Estimated by a model fitted to DFT

{"compound": "quartz-type GeO2", "system": "Ti occupying one Ge site in the first coordination shell of Hf at a site normally held by Ge", "method": "estimated HSE06", "defect-pair binding energy for Hf_Ge(0) + Ti_Ge(+1) → Hf_Ge–Ti_Ge(+1) [eV]": 0.39}
{"compound": "Si", "system": "+1 state of Y on the Si site paired with a Si vacancy, diamond-cubic", "method": "ML-r2SCAN", "migration energy [eV]": 2.65}
{"compound": "diamond-cubic C", "system": "interstitial vanadium diffusion, +2 charge state", "method": "surrogate DFT (r2SCAN)", "migration barrier [eV]": 2.34}
{"compound": "HfSiO4", "space_group": "I41/amd", "system": "complex of a Ga atom occupying an O site and P substituting for Si", "method": "ML-HSE06", "neutral complex dissociation energy [eV]": 4.62}
{"compound": "Hf0.5Zr0.5O2 in hafnia's polar orthorhombic form, with Hf and Zr in alternate (001) planes", "system": "La in place of one Hf atom paired with Ta substituting for Zr", "method": "ML-predicted HSE06", "remark": "shallow levels aren't counted", "thermodynamic -1/-2 level above the valence band [eV]": 5.2}
{"compound": "4H-SiC", "system": "C on Si's site next to Cl on Si's site", "method": "ML-predicted HSE06", "remark": "shallow levels aren't counted", "-1/-2 level, VBM-referenced [eV]": 3.09}
{"compound": "zinc-blende ZnTe", "system": "nearest-neighbour configuration of P on the Te sublattice and the Al-on-Zn substitution", "method": "ML-predicted HSE06", "binding energy (positive if they attract) (Al_Zn(+1) + P_Te(-1) → Al_Zn–P_Te(0)) [eV]": 0.67}
{"compound": "Si3N4", "space_group": "P63/m", "system": "interstitial P atoms in the 0 charge state, β-phase", "method": "surrogate r2SCAN", "energy barrier for diffusion (excluding formation) [eV]": 0.58}
{"compound": "α-quartz SiO2", "system": "complex of the P-on-Si substitution and the S-on-O substitution at nearest-neighbour separation", "method": "ML-HSE06", "pair binding energy for a Fermi level at the valence band's top [eV]": -1.33}
{"compound": "hexagonal La2O3", "space_group": "P-3m1", "system": "nearest-neighbour pair of a single Li interstitial and Br substituting for O", "method": "ML-estimated HSE06", "stabilization energy of the pair in Br_O(+1) + Li_i(+1) → Br_O–Li_i(+2) [eV]": 0.06}
{"compound": "zinc-blende ZnSe", "system": "As interstitial in charge state -1", "method": "estimated HSE06", "migration energy [eV]": 0.74}
{"compound": "fcc Pt", "system": "vacancy-assisted Cr on Pt sites (with V_Pt)", "method": "ML-predicted r2SCAN", "migration barrier [eV]": 1.25}